# Properties predicted by machine learning for known or invented materials (not simulated directly)

When SrZn$_{2}$GeSi (I4mm, No. 107) is calculated with ML-r²SCAN, the universal anisotropy factor A$_{U}$ is 0.158.